# Machine-learning estimates for known or invented materials (not calculations)

Task: estimate the ML-r2SCAN+rVV10 result for amorphous lutetium silicon barium oxide (Si/(Lu+Si+Ba) = 0.33, Ba/(Lu+Si+Ba) = 0.1) (remark: a learned potential made the glass).
Answer: mean bond distance 2.175 Å